Estimates, from a fitted model

Columns: ML-estimated formation enthalpy per atom [eV atom⁻¹]; ML-estimated thermal conductivity k [W/(m K)]; ML-estimated atomic volume Ω [Å³]
tin ditelluride (SnTe2) is -0.21, 1.66, 31.5
EuGa3Ni is -0.59, 18.1, 18.44
CoBi6O10 is -1.24, 1.26, 15.54
CdSb2(H4O3)6 (space group #143) is -1.11, 1.50, 8.65
KBrO2F2 is -1.14, 0.84, 17.35
Ce2Mg4Si2O11 is -3.40, 3.71, 11.56
Pt2WO6 is -1.21, 14.3, 11.26
CaRu is 0.02, 28.6, 22.5
CeZn2H7 (space group P41212) is -0.28, 2.52, 10.00
Ir4Pb5 is 0.03, 8.8, 21.0
In7Al3 is 0.01, 80, 23.5
CdCuSe2 is -0.41, 3.31, 23.8
CaPtO2 is -1.94, 11.7, 13.00
GeCl3 is -1.03, 1.34, 29.2
CaLiAsO4 is -2.45, 3.45, 12.62
SrSH8O8 is -1.49, 0.94, 9.89
Pd4Au is -0.04, 67, 15.19
CdTeBr is -0.62, 0.63, 31.1
TeI6Br2 is -0.17, 0.50, 40.6
AsPd is -0.40, 19.2, 16.76
Sn0.9In0.1S is -0.49, 0.74, 24.7
B3W6N11 is -0.62, 37.9, 9.68
SrI2O8 is -0.88, 1.60, 14.95
Zn3Ge2TeS6O26 is -1.57, 1.91, 12.74